Values estimated by a neural network for real and hypothetical materials (not first-principles results).

tetragonal Ba2Ag2CoO2S2 (I4/mmm) by ML-DFT-r2SCAN (remark: without LO-TO splitting) -> top zone-centre optical mode 439 1/cm